Estimates for ideal, clean interfaces

| Compound | Functional | Work of separation [J/m²] |
|---|---|---|
| Pm-3m LaSn3(110) on P63/mmc Mo2GaC(10-12) | ML-r²SCAN+rVV10 | 2.11 |